Properties predicted by machine learning for real and hypothetical materials:

| Formula | Method | Remark | Static relative permittivity |
|---|---|---|---|
| non-crystalline TaZrH (atomic ratio Ta:Zr:H = 46:33:21, density 2.515 g/cm³) | ML-r²SCAN | a learned potential made the glass | 17.7 |
| non-crystalline Sn–Al–O–N (31.3 at.% Sn, 8.3 at.% Al, 30.8 at.% O and 29.6 at.% N) | ML-r²SCAN | a learned potential made the glass | 19.4 |
| amorphous In35Ga28Al22W15 oxide | ML-r²SCAN | a learned potential made the glass | 12.7 |
| non-crystalline Al–Hf–O–N (34.1 at.% Al, 9.6 at.% Hf, 28.1 at.% O and 28.1 at.% N) | ML-r²SCAN | a learned potential made the glass | 12.6 |
| non-crystalline Y–W–O–N (37.8 at.% Y, 3.7 at.% W, 39.8 at.% O and 18.7 at.% N) | ML-r²SCAN | a learned potential made the glass | 20.5 |
| amorphous Si81Zn19 oxide | ML-r²SCAN | a learned potential made the glass | 4.80 |
| non-crystalline Sc18.8P12.9Al3.1O65.2 | ML-r²SCAN | a learned potential made the glass | 10.8 |
| non-crystalline In17.5Sn13.4Ga6.3O62.7 | ML-r²SCAN | a learned potential made the glass | 15.0 |